Estimates for ideal, clean interfaces

| Crystal | Functional | Remark | Work of separation [J/m²] |
|---|---|---|---|
| orthorhombic NbB(111)/tetragonal Sr<sub>4</sub>As<sub>2</sub>O(101) interface | surrogate r2SCAN+rVV10 | this method failed a lab check: work of separation | 1.62 |
| In(101) on Mo5Si3(101) (W5Si3 structure) | surrogate r2SCAN+rVV10 | this method has passed no lab check, and failed one on pairs that react | 2.32 |
| cubic ScNi<sub>2</sub>(111)/hexagonal NbAu<sub>2</sub>(10-10) interface | surrogate r2SCAN+rVV10 | - | 4.54 |
| hexagonal Ru(0001)/cubic NdZn(110) interface | surrogate r2SCAN+rVV10 | - | 3.54 |
| cubic Ir<sub>2</sub>P(111)/trigonal ZrTe<sub>2</sub>(0001) interface | surrogate r2SCAN+rVV10 | - | 1.52 |
| cubic Cu(110)/monoclinic MgV<sub>2</sub>O<sub>6</sub>(10-1) interface | surrogate r2SCAN+rVV10 | this method failed a lab check: work of separation | 1.1 |
| Mo(110) on BaF<sub>2</sub>(111) (fluorite structure) | surrogate r2SCAN+rVV10 | this method failed a lab check: a work of adhesion's change between two substrates | 0.67 |
| hexagonal Ti<sub>2</sub>GaC(10-10)/hexagonal GaN(10-10) interface | surrogate r2SCAN+rVV10 | this method failed a lab check: work of separation | 1.62 |
| cubic ZnS(110)/monoclinic Sr<sub>2</sub>B<sub>2</sub>O<sub>5</sub>(001) interface | surrogate r2SCAN+rVV10 | - | 1.12 |
| cubic Fe(110)/orthorhombic Bi<sub>2</sub>O<sub>2</sub>S(021) interface | surrogate r2SCAN+rVV10 | this method failed a lab check: work of separation | 1.67 |
| Pd(111) on TaC(001) (rock salt structure) | surrogate r2SCAN+rVV10 | this method has passed no lab check, and failed one on pairs that react | 3.34 |
| hexagonal Re(10-10)/orthorhombic YF<sub>3</sub>(010) interface | surrogate r2SCAN+rVV10 | this method failed a lab check: work of separation | 0.49 |
| R-3m Ti5Al2C3(0001) on P63/mcm Zr5Si3(10-10) | surrogate r2SCAN+rVV10 | - | 4.05 |
| Cu(001) on LaScO<sub>3</sub>(001) (orthorhombic perovskite structure) | surrogate r2SCAN+rVV10 | this method failed a lab check: a work of adhesion's change between two substrates | 1.25 |
| cubic ErMg(111)/cubic CaTe(100) interface | surrogate r2SCAN+rVV10 | this method failed a lab check: work of separation | 0.99 |
| trigonal SiTe<sub>2</sub>(0001)/orthorhombic LaRhO<sub>3</sub>(110) interface | surrogate r2SCAN+rVV10 | this method failed a lab check: work of separation | 1.06 |